- indium oxide bromide (space group #59): ML-r2SCAN+rVV10 and r2SCAN conduction-band polaron mass 0.36 mₑ